Neural-network predictions for known or invented materials.

formula & theory & remark & density [g/cm3] \\
\hline
amorphous aluminum strontium calcium oxynitride (Sr/(Al+Sr+Ca) = 0.2, Ca/(Al+Sr+Ca) = 0.2, N/(N+O) = 0.42) & ML-r2SCAN+rVV10 & a learned potential made the glass & 3.4 \\
amorphous In0.34Si0.08Se0.56S0.02 & ML-r2SCAN+rVV10 & a learned potential made the glass & 5.1 \\
amorphous Hf29Al26Y25B20 oxide & ML-r2SCAN+rVV10 & a learned potential made the glass & 5.7 \\
amorphous Ge0.3Si0.25Se0.21S0.24 & ML-r2SCAN+rVV10 & a learned potential made the glass & 3.4 \\
amorphous As41Zn25Hf19Bi15 oxide & ML-r2SCAN+rVV10 & a learned potential made the glass & 6.3 \\
amorphous yttrium hafnium silicon zirconium oxynitride (Hf/(Y+Hf+Si+Zr) = 0.27, Si/(Y+Hf+Si+Zr) = 0.27, Zr/(Y+Hf+Si+Zr) = 0.12, N/(N+O) = 0.49) & ML-r2SCAN+rVV10 & a learned potential made the glass & 6.0 \\
amorphous Mg0.64Ca0.36O & ML-r2SCAN+rVV10 & a learned potential made the glass & 2.9 \\
melt-quenched amorphous 90SiO$_2$·10WO$_3$ & ML-r2SCAN+rVV10 & a learned potential made the glass & 2.7 \\
amorphous Sn0.55Si0.39Zn0.06O1.94 & ML-r2SCAN+rVV10 & a learned potential made the glass & 4.7 \\
amorphous In0.14As0.21S0.65 & ML-r2SCAN+rVV10 & a learned potential made the glass & 3.4 \\
amorphous Hf64Ta18Si16Al2 oxynitride with 50% N & ML-r2SCAN+rVV10 & a learned potential made the glass & 8.8 \\
Co0.59Y0.08Bi0.04P0.29 glass & ML-r2SCAN & a learned potential made the glass & 7.4 \\
amorphous Ta0.63Zr0.37O2.315 & ML-r2SCAN+rVV10 & a learned potential made the glass & 7.0 \\
amorphous Lu0.71Ti0.29O1.645 & ML-r2SCAN+rVV10 & a learned potential made the glass & 7.9 \\
amorphous Ta0.33Al0.32Hf0.27Zr0.08O2.005 & ML-r2SCAN+rVV10 & a learned potential made the glass & 7.0 \\
Fe0.53Ni0.26Co0.12B0.09 glass & ML-r2SCAN & a learned potential made the glass & 8.0 \\
amorphous Hf0.1Te0.83Se0.07 & ML-r2SCAN+rVV10 & a learned potential made the glass & 5.9 \\
amorphous Si54Mo26Zr12B8 oxynitride with 16% N & ML-r2SCAN+rVV10 & a learned potential made the glass & 3.5 \\
amorphous In0.62Zn0.19Si0.19O1.5 & ML-r2SCAN+rVV10 & a learned potential made the glass & 5.8 \\
amorphous Sn0.54Ga0.31Hf0.15O1.845 & ML-r2SCAN+rVV10 & a learned potential made the glass & 6.7 \\
Nb0.57Ga0.17Ge0.26 glass & ML-r2SCAN+rVV10 & a learned potential made the glass & 7.7 \\
amorphous Hf60Ti21Zr10Al9 oxide & ML-r2SCAN+rVV10 & a learned potential made the glass & 7.6 \\
amorphous La62Sb31Nb7 oxide & ML-r2SCAN+rVV10 & a learned potential made the glass & 5.9 \\
amorphous Hf39Si38Sc17Ta6 oxide & ML-r2SCAN+rVV10 & a learned potential made the glass & 5.7 \\
amorphous In0.48Al0.27Sn0.25O1.625 & ML-r2SCAN+rVV10 & a learned potential made the glass & 6.0 \\
Ni0.67Hf0.21Nb0.12 glass & ML-r2SCAN & a learned potential made the glass & 10.8 \\
amorphous B63Si37 oxide & ML-r2SCAN+rVV10 & a learned potential made the glass & 2.0 \\
amorphous Si0.71B0.16Y0.13O1.855 & ML-r2SCAN+rVV10 & a learned potential made the glass & 2.6 \\
amorphous Co47Fe27P21C5 & ML-r2SCAN & a learned potential made the glass & 7.6 \\
amorphous Hf71Si19B10 oxynitride with 50% N & ML-r2SCAN+rVV10 & a learned potential made the glass & 8.2 \\
Fe0.7Co0.21Ga0.03B0.06 glass & ML-r2SCAN & a learned potential made the glass & 7.8 \\
amorphous Sb41Ge37Se22 & ML-r2SCAN+rVV10 & a learned potential made the glass & 5.5 \\